Estimates, from a fitted model

For each compound: ML-estimated bulk modulus B [GPa]; ML-estimated Debye temperature Θ_D [K]
ErOs4Si12 | 190 483
Y0.95Nd0.05BO3 | 160 602
Ti0.95Mo0.05N0.93 | 300 821
LuO12 | 18 237
InClO | 37 242
Ca0.97Ti0.52Si0.8Ge0.7O5 | 120 542
FeAlPt2 | 220 298
Nd2Cr2ReBr2O7 | 90 324